Crystal  Functional  Remark  Tensile modulus [GPa]
melt-quenched amorphous Si0.56La0.44O1.08N0.46  ML-r²SCAN+rVV10  a learned potential made the glass  94